Task: estimate the ML-r2SCAN+rVV10 result for the VOBr2 bilayer (remark: this method failed a lab check).
Answer: work of adhesion (Wad) 0.235 J m⁻²